# A fitted model's guesses

We ran ML-DFT-r2SCAN on Y2GaGe2Pd4Pt in P1 and found that its imaginary part of the interband dielectric function at 3 eV is 10.0.

We ran ML-DFT-r2SCAN on NbRh in P4/mmm, #123 and found that its plasma frequency along the direction where it is lowest is 7.39 eV.

We ran ML-HSE06 with spin–orbit coupling on the GaAs/InAlAs (In content 18.75%) heterojunction, pseudomorphic on GaSb(001) and found that its predicted band gap of GaAs is 0.253 eV.

We ran ML-DFT-r2SCAN on Ca2SnAg4Al3 in P-4m2, #115 and found that its reflectance at 450 nm is 54.0 %.